Estimates for ideal, clean interfaces

crystal, theory, remark, W_sep [J m-2]
Fm-3m LaH2(111) on Cmc21 Ag2GeS3(100), ML-estimated r2SCAN+rVV10, this method failed a lab check: work of separation, 1.93
Fm-3m TbAs(100) on Pnma IrGe(001), ML-estimated r2SCAN+rVV10, -, 1.7
Cd(0001) on top of orthorhombic perovskite-structured YAlO3(001), ML-estimated r2SCAN+rVV10, this method failed a lab check: a work of adhesion's change between two substrates, 0.63
orthorhombic Ca2Si(001) with a cubic ZrIr3(100) overlayer, ML-estimated r2SCAN+rVV10, this method failed a lab check: work of separation, 3.71
monoclinic NdPO4(001) with an orthorhombic Ba2ZnAs2(010) overlayer, ML-estimated r2SCAN+rVV10, -, 0.87
monoclinic Ni3Sn4(100) with a cubic Pb(111) overlayer, ML-estimated r2SCAN+rVV10, -, 1.94
orthorhombic FeAl3Si2(001) with an orthorhombic ScGe2(010) overlayer, ML-estimated r2SCAN+rVV10, -, 2.4
orthorhombic Ag2SeO4(001) with a cubic NiAl(111) overlayer, ML-estimated r2SCAN+rVV10, this method failed a lab check: work of separation, 2.93
R-3 CrCl3(0001) on F-43m InP(110), ML-estimated r2SCAN+rVV10, -, 0.22
cubic NbFeSb(100) with a rhombohedral HgIn(11-20) overlayer, ML-estimated r2SCAN+rVV10, this method failed a lab check: work of separation, 1.85
rhombohedral PtTe(0001) with a hexagonal YGa2(10-11) overlayer, ML-estimated r2SCAN+rVV10, -, 1.11
Fm-3m CaO(100) on P-31m Li2ZrF6(10-10), ML-estimated r2SCAN+rVV10, -, 0.75